Estimates from a network trained on simulations for possibly hypothetical materials (not calculations)

Formula & Symmetry & System & Theory & Remark & Result \\
\hline
Ti9VFe3Ru3 & Cccm & - & ML-r2SCAN meta-GGA & - & average linear thermal expansion coefficient at 300 K 7 ppm/K \\
(001) orthorhombic VSn$_{2}$ThB$_{4}$ surface & Pmmm & - & ML-r2SCAN meta-GGA & - & vacuum work function 4.6 eV \\
monoclinic PbSO$_{3}$ & P2$_{1}$/m & - & ML-r2SCAN meta-GGA & - & static relative permittivity 37 \\
triclinic Sr(OH)Cl·4H$_{2}$O & P$\bar{1}$ & - & ML-r2SCAN+rVV10 & - & estimated bandgap 5.4 eV \\
YNiCu2Ga & Imm2 & - & ML-r2SCAN meta-GGA & - & estimated bandgap 0.0 eV \\
amorphous Hf79Ni11Si10 oxide & - & - & ML-r2SCAN+rVV10 & a learned potential made the glass & mass per unit volume 8.6 g/cc \\
α-Ge$_{3}$N$_{4}$ & - & interstitial germanium, in the growth that favours it most & ML-r2SCAN with HSE06 band edges & further charges may be stable & formation energy ΔE$_{f}$ with the Fermi level at the center of the bandgap 3.2 eV \\
(10$\bar{1}$) triclinic NiMo$_{6}$Te$_{8}$ surface & P1 & - & ML-r2SCAN meta-GGA & - & surface energy 0.3 J m⁻² \\
monoclinic Ba$_{6}$TeSe$_{5}$ & C2/m & - & ML-HSE06 hybrid DFT & - & electronic part of the relative permittivity (ε$_{el}$) 4.8 \\
W4SiC2 & Cmcm & - & ML-r2SCAN meta-GGA & - & Drude plasma frequency calculated with r2SCAN 3.6 eV \\
orthorhombic Fe$_{5}$B$_{6}$ & Cmmm & - & ML-r2SCAN meta-GGA & - & intrinsic resistivity at 300 K 31 μΩ-cm \\
bilayer FeIn2S4 & - & - & ML-r2SCAN+rVV10 & this method failed a lab check & energy per unit area required to separate the layers 0.32 J m⁻² \\
Fd$\bar{3}$m ZrMo$_{2}$(110) on a Fd$\bar{3}$m Ge(111) substrate & - & - & ML-r2SCAN+rVV10 & this method failed a lab check & work per unit area to separate the interface into two free surfaces 3.5 J m⁻² \\
(011) orthorhombic Bi$_{2}$SiS$_{5}$ surface & P2$_{1}$2$_{1}$2$_{1}$ & from the bulk band edges & ML-r2SCAN meta-GGA & - & valence band maximum below the vacuum level 6.1 eV \\
monoclinic CsK(OH)$_{2}$ & P2$_{1}$ & - & ML-HSE06 hybrid DFT & - & estimated bandgap 5.5 eV \\
monoclinic CrCo(TeO$_{3}$)$_{2}$ & C2 & - & ML-r2SCAN+U & without LO-TO splitting & ω$_{max}$(Γ) 752 cm^-1 \\
orthorhombic BrCl$_{3}$ & Cmc2$_{1}$ & - & ML-r2SCAN+rVV10 & - & estimated bandgap 2.2 eV \\
cubic LiTl$_{2}$InF$_{6}$ & Fm$\bar{3}$m & neutral lithium monovacancy, Li-rich & ML-r2SCAN meta-GGA & - & formation energy E$_{f}$ 5.9 eV \\
(110) tetragonal Ag$_{2}$TiF$_{6}$ surface & P4$_{2}$/mnm & from the bulk band edges & ML-r2SCAN meta-GGA & - & valence band maximum below the vacuum level 7.2 eV \\
hexagonal SrCo$_{6}$Ge$_{4}$ & P$\bar{6}$m2 & - & ML-r2SCAN meta-GGA & - & bulk modulus K 123 GPa \\
La2Ni3 on AlGaN2(0001) & - & - & ML-r2SCAN with HSE06 band edges & this method failed a lab check & n-type Schottky barrier height 0.9 eV \\
IrPtSn4 & Pcc2 & - & ML-r2SCAN meta-GGA & - & free-carrier plasma frequency 4.0 eV \\
amorphous C31Zn46Ni23 at 2.122 g/cm³ & - & - & ML-r2SCAN+rVV10 & a learned potential made the glass & Young modulus 115 GPa \\
ThRhIn5 & P4/mmm & - & ML-r2SCAN meta-GGA & - & free-carrier plasma frequency 4.7 eV \\
rhombohedral HoIn$_{2}$AlO$_{6}$ & R3 & - & ML-r2SCAN meta-GGA & 4f levels left out & estimated bandgap 3.1 eV \\
Sc4Mo4C7 & R3m & (01-12) surface & ML-r2SCAN meta-GGA & - & adsorption energy E$_{ads}$ of H at the r2SCAN level -1.1 eV \\
rhombohedral Hg$_{3}$HfO$_{2}$F$_{6}$ & R$\bar{3}$m & - & ML-r2SCAN and r2SCAN+rVV10 & - & electronic part of the relative permittivity (ε$_{el}$) 3.5 \\
Ti3Ga on 6H-SiC(000-1) & - & - & ML-r2SCAN meta-GGA & - & interfacial energy γ 0.3 J m⁻² \\
triclinic C$_{16}$H$_{14}$RuN$_{6}$Ga$_{4}$ & P$\bar{1}$ & - & ML-r2SCAN+rVV10 and HSE06 & - & static relative permittivity 4.5 \\
trigonal Li$_{9}$V$_{2}$Cr$_{2}$Co$_{2}$Ir$_{9}$ & P3m1 & - & ML-r2SCAN meta-GGA & - & rigidity modulus 69 GPa \\
Mn2Zn7Sb7Au8 & C222 & - & ML-HSE06 hybrid DFT & - & estimated bandgap 0.0 eV \\
triclinic AgGaTiSe$_{4}$ & P1 & - & ML-r2SCAN meta-GGA & - & effective hole mass 1.2 m0 \\